Machine-learning estimates, not calculations

estimated r²SCAN+rVV10 predicts that Im-3m niobium(110)/Cmcm scandium monogermanide (001) has a work of separation per unit area of 2.84 J/m².
estimated r²SCAN+rVV10 predicts that nickel(111) in contact with niobium carbide (110) (rock salt type) (remark: this method has passed no lab check, and failed one on pairs that react) has an interface separation energy of 4.41 J/m².
estimated r²SCAN+rVV10 predicts that Pnma chrome carbide (001)/I41md niobium arsenide (103) has a work of separation per unit area of 3.36 J/m².
estimated r²SCAN+rVV10 gives Fm-3m yttrium antimonide (100)/Fm-3m xenon(111) (remark: this method failed a lab check: work of separation) a work of separation per unit area of 0.17 J/m².
estimated r²SCAN+rVV10 gives Fm-3m indium monotelluride (100)/Fm-3m magnesium oxide (100) (remark: this method failed a lab check: work of separation) a work of separation per unit area of 0.42 J/m².
estimated r²SCAN+rVV10 predicts that I4/mmm Hf3Te2(001)/Fm-3m gold(111) has a work of separation per unit area of 0.79 J/m².
estimated r²SCAN+rVV10 gives Imm2 copper germanium telluride (121)/Fd-3m LaRu2(111) a work of separation per unit area of 2.54 J/m².
estimated r²SCAN+rVV10 gives P63/mmc Ti3SiC2(0001) on Cmcm ScGe(001) a work of separation per unit area of 3.06 J/m².
estimated r²SCAN+rVV10 gives R-3c lanthanum aluminate (10-14)/Imma Ca3GeO(121) a work of separation per unit area of 1.09 J/m².
estimated r²SCAN+rVV10 predicts that P-3m1 ThCu2P2(0001)/P-3m1 hafnium disulfide (0001) has a work of separation per unit area of 0.45 J/m².
estimated r²SCAN+rVV10 predicts that Pm-3m lanthanum tristannide (100)/Fm-3m holmium nitride (100) (remark: this method failed a lab check: work of separation) has a work of separation per unit area of 1.48 J/m².
estimated r²SCAN+rVV10 gives P-3m1 HfS2(0001) on Pmn21 Cu2ZnSiS4(010) a work of separation per unit area of 0.37 J/m².
estimated r²SCAN+rVV10 gives zirconium(0001) in contact with dinickel silicide (100) (Co2Si type) (remark: this method has passed no lab check, and failed one on pairs that react) an interface separation energy of 4.21 J/m².
estimated r²SCAN+rVV10 predicts that Pm-3m Ti3InN(111)/I4/mcm Hf2Ge(112) has a work of separation per unit area of 3.52 J/m².
estimated r²SCAN+rVV10 predicts that Pna21 bismuth indate (110)/P-4m2 AlInAs2(001) [zincblende (100)] has a work of separation per unit area of 1.12 J/m².
estimated r²SCAN+rVV10 gives R-3m PtTe(0001) on P4/mmm NbRu(110) a work of separation per unit area of 2.36 J/m².
estimated r²SCAN+rVV10 predicts that Pm-3m HoTl(111)/Fm-3m platinum(100) has a work of separation per unit area of 4.61 J/m².
estimated r²SCAN+rVV10 predicts that P63/mmc chromium aluminum carbide (0001)/P-6m2 zirconium monotelluride (11-20) has a work of separation per unit area of 2.91 J/m².
estimated r²SCAN+rVV10 gives Cmc21 HfGeTe4(010) on Pmc21 ScAlN2(110) [wurtzite (10-10)] a work of separation per unit area of 0.43 J/m².
estimated r²SCAN+rVV10 gives P6/mmm ZrB2(0001) on P63/mmc BN(0001) (remark: this method failed a lab check: work of separation) a work of separation per unit area of 0.69 J/m².
estimated r²SCAN+rVV10 gives P42/mnm iridium oxide (100)/R-3m silver indium oxide (01-12) (remark: this method failed a lab check: work of separation) a work of separation per unit area of 2.19 J/m².
estimated r²SCAN+rVV10 predicts that titanium(0001) in contact with scandium disilicate (110) (thortveitite type) (remark: this method failed a lab check: a work of adhesion's change between two substrates) has an interface separation energy of 1.86 J/m².
estimated r²SCAN+rVV10 predicts that P63/mmc WS2(0001) on Pnma BaCO3(001) has a work of separation per unit area of 0.28 J/m².
estimated r²SCAN+rVV10 predicts that Fm-3m TaC(100) on R-3 ScCl3(0001) (remark: this method failed a lab check: work of separation) has a work of separation per unit area of 0.39 J/m².
estimated r²SCAN+rVV10 gives I4/mmm VNi3(001)/F-43m copper(I) bromide (100) (remark: this method failed a lab check: work of separation) a work of separation per unit area of 2.08 J/m².
estimated r²SCAN+rVV10 gives Cmcm hafnium digermanide (001)/Fm-3m zirconia(111) (remark: this method failed a lab check: work of separation) a work of separation per unit area of 1.19 J/m².
estimated r²SCAN+rVV10 gives Cmcm chromium monoboride (010)/C2/m titanium monoxide (201) a work of separation per unit area of 4.12 J/m².
estimated r²SCAN+rVV10 gives Pm-3m PrCd(100)/F-43m copper(I) iodide (100) (remark: this method failed a lab check: work of separation) a work of separation per unit area of 1.86 J/m².
estimated r²SCAN+rVV10 predicts that I4/mcm pentavanadium trisilicide (110)/P-6m2 molybdenum phosphide (10-10) has a work of separation per unit area of 4.3 J/m².
estimated r²SCAN+rVV10 predicts that P42/mnm RuIn3(101)/P41212 silica(100) has a work of separation per unit area of 2.46 J/m².
estimated r²SCAN+rVV10 predicts that Fm-3m zirconium dodecaboride (100)/Fm-3m lutetium monosulfide (100) has a work of separation per unit area of 2.64 J/m².
estimated r²SCAN+rVV10 gives Fm-3m cobalt disilicide (110)/P6/mmm CoSn(0001) a work of separation per unit area of 4.04 J/m².